Estimates, from a fitted model

Columns: ML-estimated electron affinity [eV]; ML-estimated band gap [eV]; ML-estimated shear modulus [GPa]; ML-estimated volume modulus [gigapascals]; ML-estimated Debye temperature θ_D [K]
K₇Se₃Br₁₉: 3.55, 2.08, 7.5, 16, 146
TeO₄: 7.12, 2.91, 44.1, 39, 354
GaAs₀.₉₂P₀.₀₈ [P6₃mc]: 4.25, 1.50, 45.8, 76, 346
Sr₄SiO₆: -0.98, 5.50, 48.7, 90, 408
RbK₂As: 1.19, 0.85, 7.6, 16, 180
CsCu: 1.72, 2.35, 4.05, 8, 96.6
HgH₂C₂Br₂N [P-1]: 3.60, 3.10, 5.2, 11, 135
Ge₀.₂Te₀.₅Pb₀.₅Se₀.₈: 4.71, 0.58, 13.0, 31, 147
NdAg₃As₂Se₈: 4.22, 1.30, 16.1, 37, 178
Zr₁.₀₃Se₁.₂S₀.₈: 5.18, 1.38, 24.7, 37, 236
Eu₂Mn₃Sb₈S₁₇: 4.20, 1.06, 18.8, 36, 223
Cu₂SbH₄OS₃N: 3.70, 1.82, 12.3, 25, 245
Rb3CeTe3: 2.18, 2.09, 7.9, 16, 131
Sc₁.₉In₀.₁Se₃: 4.19, 1.39, 31.7, 58, 286
Mg2Ge2Se5: 3.72, 2.13, 20.4, 39, 227
Eu₄SnSe₆S: 3.61, 1.25, 22.9, 50, 200